Task: estimate the ML-r²SCAN result for Ga3Au on amorphous ZrO2 (remark: a learned potential made the glass).
Answer: unrelaxed work of separation 0.88 J/m²

Task: estimate the ML-r²SCAN result for orthorhombic CePd2Ga (Pnma, no. 62).
Answer: bulk modulus 101 GPa

Q: What does ML-r²SCAN give for a neutral Ba vacancy in Ba2ZnN2 (I4/mmm) (Ba-rich)?
A: The defect formation energy is 3.99 eV.

Task: estimate the ML-r²SCAN result for monoclinic Zn8Cd7PdO16(120) surface (C2/m, no. 12).
Answer: surface energy 0.84 J/m²

Q: What does ML-r2SCAN with HSE06's shift give for amorphous Si68Al26Ge6 oxide (remark: a learned potential made the glass; this method failed a lab check)?
A: The predicted Tauc gap is 5.98 eV.

Task: estimate the ML-r2SCAN+rVV10 result for monoclinic Rb2CeLaS4 (P2/m, no. 10).
Answer: mean electron mass 2.18 electron masses

Q: What does ML-r²SCAN give for a dilute Ti solute in Cu (I41/amd)?
A: The heat of solution from its element is 0.23 eV.

Q: What does an ML model of a dielectric-dependent hybrid + SOC give for a strontium hafnate/Ba0.5Ca0.5Zr0.25Hf0.75O3 heterostructure on a (001) BaZrO3 substrate (remark: this method failed a lab check)?
A: The hole barrier from the first layer into the second is 0.00 eV.